Neural-network predictions (not first-principles results):

| Formula | Symmetry | Functional | Electron effective mass [electron masses] |
|---|---|---|---|
| TiSi₂As₂SeS | Pnma, No. 62 | ML-r2SCAN+rVV10 | 0.88 |
| Y₉HgTaWMo₄O₃₂ | P2, No. 3 | ML-r²SCAN | 5.8 |